Formula & Space group & System & Method & Remark & Result \\
\hline
SrAg6Zn6 & Immm, #71 & (001) facet & ML-r2SCAN & - & DFT-r2SCAN adsorption energy of atomic oxygen -0.56 eV \\
Y2MnCo2 & Immm, #71 & - & ML-r2SCAN & - & modulus of rigidity 29.7 GPa \\
a-Ni-Zr-K (12 at.% Zr and 8 at.% K, balance Ni) & - & - & ML-r2SCAN & a learned potential made the glass & volumetric mass density 7.59 g cm⁻³ \\
Fe (iron) & Im-3m, #229 & dilute-limit W incorporation & ML-r2SCAN & - & E_sol relative to the pure solute element 0.38 eV \\
Pr5Hg3 & Pm, #6 & (012) facet & ML-r2SCAN & - & vacuum work function 3.11 eV \\
Zr3NO2 & Immm, #71 & (103) facet & ML-r2SCAN & - & vacuum work function 2.39 eV \\
Mg2In6Sn & C2/m, #12 & - & ML-r2SCAN & - & bulk modulus K 43.2 GPa \\
monolayer α-In2Se3 (tetrahedral In down) on Zr(0001) & - & - & ML-r2SCAN+rVV10 with HSE06 band edges & this method failed a lab check & barrier height ΦBn 0.56 eV \\
hexagonal TaB2(10-12) on a SnSe(100) [Pnma] substrate, lattice match 2 & - & - & ML-r2SCAN+rVV10 & this method failed a lab check & work per unit area to separate the interface into two free surfaces 1.93 J m-2 \\
Ca2PuHgSO8 & Cm, #8 & - & ML-r2SCAN and HSE06 & - & optical permittivity ε_opt 3.65 \\
SiO2 with a crystalline Ru overlayer & - & - & ML-r2SCAN & a learned potential made the glass; this method failed a lab check & effective work function 4.59 eV \\
KSrBi2O6 & C2/m, #12 & - & ML-r2SCAN & - & unscreened plasma frequency 2.27 eV \\
Sc2Se3 (scandium(III) selenide) & Fddd, #70 & F_i center, in the growth regime where the defect forms most readily & ML-r2SCAN with HSE06 band edges & further charges may be stable & formation energy (EF = Eg/2) 1.52 eV \\
GeS monolayer supported on Al(100) & - & - & ML-r2SCAN+rVV10 with HSE06 band edges & this method failed a lab check & barrier height ΦBn 0.91 eV \\
Ni2Ge & P63/mmc & (11-20) surface & ML-r2SCAN & - & surface energy γ 1.46 J m-2 \\
InGaFeP3 & I-4m2 & - & ML-HSE06 & - & optical permittivity ε_opt 11.7 \\